Learned estimates of DFT results for known or invented materials (not first-principles results):

Calculations on TiN(001)/Hf-terminated orthorhombic perovskite-structured SrHfO$_{3}$(101) with ML-r2SCAN+rVV10 yield a metal–substrate distance of 2.07 Å.

With ML-r2SCAN+rVV10, we obtain for Ir(111)/Zr-terminated 211 MAX-structured Zr$_{2}$SnC(0001) a metal–substrate distance of 2.34 Å.

Calculations on AgMg(110)/TiO$_{2}$(110) (rutile type) with ML-r2SCAN+rVV10 yield a metal–substrate distance of 1.45 Å.

With ML-r2SCAN+rVV10, we obtain for Ag(111)/SiC(110) (zinc blende type) a metal–substrate distance of 2.13 Å.

Calculations on Pd(111)/fluorite-structured CdF$_{2}$(110) with ML-r2SCAN+rVV10 yield a metal–substrate distance of 2.31 Å.

Calculations on Ir(001)/Ti-terminated 312 MAX-structured Ti$_{3}$AlC$_{2}$(0001) with ML-r2SCAN+rVV10 yield a metal–substrate distance of 2.15 Å.

With ML-r2SCAN+rVV10, we obtain for Sr(111) on Ni2Si(101) (Co2Si structure) a metal–substrate distance of 2.10 Å.

Calculations on Ir(001) on NbC(110) (rock salt structure) with ML-r2SCAN+rVV10 yield a metal–substrate distance of 1.87 Å.

With ML-r2SCAN+rVV10, we obtain for Cd(0001)/SiO$_{2}$(100) (rutile type) a metal–substrate distance of 3.20 Å.

With ML-r2SCAN+rVV10, we obtain for CoAl(110)/V-terminated cubic perovskite-structured SrVO$_{3}$(001) a metal–substrate distance of 1.81 Å.

Calculations on Pb(111)/spinel-structured ZnAl$_{2}$O$_{4}$(001) with ML-r2SCAN+rVV10 yield a metal–substrate distance of 3.01 Å.

With ML-r2SCAN+rVV10, we obtain for Au(111)/Ta-terminated 211 MAX-structured Ta$_{2}$AlC(0001) a metal–substrate distance of 2.26 Å.